CuCo₃O₄ (space group P3₁, No. 144) by ML-r2SCAN+U → predicted Eg 0.7 eV